Output of a DFT surrogate

Calculations on amorphous Si71Ta26Mg3 oxide with ML-r2SCAN (remark: a learned potential made the glass) yield an energy of formation (E_form) of -2.92 eV/atom.